Estimated by a model fitted to DFT

Within surrogate r2SCAN+rVV10, NbRh₃(100) grown on Nb₂Se(001) is found to have an interfacial work of separation of 2.6 J/m^2.

Au(110) grown on DyH₂(110) was studied in surrogate r2SCAN+rVV10, where its interfacial work of separation equals 2.6 J/m^2.

Within surrogate r2SCAN+rVV10, Cmcm ScGe(001) on Fm-3m CeO2(111) (remark: this method failed a lab check: work of separation) is found to have an interfacial work of separation of 1.8 J/m^2.

Within surrogate r2SCAN+rVV10, P63/mmc YCuO2(11-20) on I-42d MgSiAs2(001) is found to have an interfacial work of separation of 1.6 J/m^2.